Estimated by a model fitted to DFT

ML-estimated HSE06 gives a complex of Ga replacing a Si atom and a Sc atom occupying a C site in 4H-SiC a neutral-state association energy of 2.04 eV.
ML-HSE06 predicts that interstitial O beside a Li atom occupying a Ga site in beta-Ga2O3 in C2/m has a fixed-charge binding energy for Li_Ga(-2) + O_i(0) → Li_Ga–O_i(-2) of 0.6 eV.
ML-estimated HSE06 gives a complex of a B_In substitution and Cd on the In site in zinc-blende InP in F-43m a binding energy (attraction positive) for B_In(0) + Cd_In(-1) → B_In–Cd_In(-1) of 0.04 eV.
ML-HSE06 predicts that one C atom in place of a host Hf atom directly beside P at a site normally held by O in monoclinic HfO2 (remark: shallow levels aren't counted) has a depth of the -3/-5 level below the CBM of 0.2 eV.